Surrogate-model predictions

We ran estimated r2SCAN on the -1 state of Y_Be with a neighbouring V_Be in BeO (wurtzite) and found that its migration barrier is 2.48 eV.
We ran ML-HSE06 on a complex of C at an O site and a Cu atom at an interstitial site in rutile SnO2 and found that its binding energy (positive if they attract) (C_O(0) + Cu_i(+1) → C_O–Cu_i(+1)) is 1.29 eV.
When interstitially diffusing Mn carrying total charge +3 in CdTe (zinc-blende) is calculated with ML-estimated r2SCAN, the energy barrier for diffusion (excluding formation) is 0.75 eV.
We ran ML-HSE06 on a complex of Re replacing a Mg atom and an extra, interstitial Li atom in MgO in Fm-3m and found that its binding energy (positive if they attract) (Re_Mg(+2) + Li_i(+1) → Re_Mg–Li_i(+3)) is -0.78 eV.
We ran ML-estimated HSE06 on the Sr-on-Zn substitution immediately neighbouring one Mg atom in place of a host Zn atom in InGaZnO4 in P2/m (an ordered alloy) and found that its fixed-charge binding energy for Mg_Zn(0) + Sr_Zn(+1) → Mg_Zn–Sr_Zn(+1) is 0.06 eV.
We ran estimated HSE06 on the C_Al-Mo_Al pair in alpha-Al2O3 in R-3c and found that its energy lowering upon pairing, C_Al(+1) + Mo_Al(0) → C_Al–Mo_Al(+1) is 1.05 eV.
When P(i), q = +1 in HfO2 (monoclinic) is calculated with ML-predicted r2SCAN, the migration barrier is 2.28 eV.
We ran estimated HSE06 on the 1NN complex of the Fe-on-Zr substitution with substitutional In on the Zr site in monoclinic ZrO2 in P21/c and found that its energy gain upon Fe_Zr(-1) + In_Zr(-1) → Fe_Zr–In_Zr(-2) is -0.12 eV.
We ran ML-r2SCAN on interstitial vanadium diffusion in diamond-cubic silicon in Fd-3m, cubic (q = +1) and found that its migration barrier is 1.26 eV.
We ran surrogate HSE06 on a complex of a S atom occupying an O site and Sb substituting for Si in sinoite (Si2N2O) and found that its defect-pair binding energy for S_O(-2) + Sb_Si(-1) → S_O–Sb_Si(-3) is 1.11 eV.
When a single P atom replacing Si next to a single Ca atom replacing Si in α-quartz SiO2 in P3221 is calculated with ML-HSE06, the binding energy (positive if they attract) (Ca_Si(-2) + P_Si(+1) → Ca_Si–P_Si(-1)) is 2.61 eV.
We ran surrogate r2SCAN on the +3 state of interstitially diffusing Cr in fluorite CaF2 and found that its migration barrier is 2.58 eV.
When the F-on-N substitution directly beside W substituting for B in BN in F-43m is calculated with ML-HSE06 (remark: shallow levels aren't counted), the thermodynamic +4/+3 level above the valence band is 1.14 eV.
When the +1 state of interstitial Pt atoms in zinc-blende ZnSe is calculated with ML-predicted r2SCAN, the migration barrier is 0.36 eV.
We ran ML-predicted HSE06 on a complex of a B atom occupying a C site and W replacing a Si atom in 4H-SiC and found that its binding energy in the neutral charge state is 2.48 eV.
We ran surrogate HSE06 on a complex of a Mn_Ga substitution and an Y atom occupying a Ga site in wurtzite GaN in P63mc and found that its binding energy (positive if they attract) (between neutral defects) is 0.24 eV.
We ran surrogate HSE06 on Be substituting for Sc directly beside the N-on-O substitution in bixbyite Sc2O3 (remark: shallow levels aren't counted) and found that its ε(+2/+1) referenced to the valence band edge is 2.31 eV.
When Nb_Ga bound to a nearest-neighbour Ga vacancy with charge -2 in Ga2O3 in C2/m (β-phase) is calculated with ML-r2SCAN, the rate-limiting migration barrier is 2.51 eV.
When substitutional N on the O sublattice beside I in place of one O atom in rutile GeO2 is calculated with ML-estimated HSE06, the binding energy for all-neutral constituents is 2.25 eV.
When Zn substituting for Y beside Sc in place of one Y atom in bixbyite Y2O3 is calculated with estimated HSE06, the energy gain upon Sc_Y(0) + Zn_Y(0) → Sc_Y–Zn_Y(0) is 0.26 eV.
We ran ML-predicted HSE06 on the C_O-Fe_Hf pair in Hf0.5Zr0.5O2 in hafnia's polar orthorhombic form, with Hf and Zr in alternate (001) planes (remark: shallow levels aren't counted) and found that its position of the +2/+1 level above the VBM is 3.19 eV.
We ran ML-predicted HSE06 on a complex of C in place of one In atom and a Zn atom occupying an In site in bixbyite In2O3 in Ia-3 and found that its complex binding energy with E_F at the conduction band's bottom is 0.76 eV.
We ran ML-HSE06 on C on Ga's site next to Na on Ga's site in zinc-blende GaSb in F-43m (remark: shallow levels aren't counted) and found that its 0/-1 level relative to the VBM is 0.02 eV.
When mobile interstitial P with charge +1 in germanium is calculated with ML-predicted r2SCAN, the migration barrier is 0.47 eV.